Properties predicted by machine learning for possibly hypothetical materials (not calculations).

crystal	functional	remark	low-frequency dielectric constant
a-Te-Al-Bi-O (cation ratio Te:Al:Bi = 46:45:9)	ML-DFT-r2SCAN	a learned potential made the glass	13.5